Machine-learning estimates, not calculations

At the ML-HSE06 level, substitutional Lu on the Hf sublattice paired with a Mg atom occupying a Hf site in polar orthorhombic HfO2 (remark: shallow levels aren't counted) shows a -1/-3 level, VBM-referenced of 1.57 eV.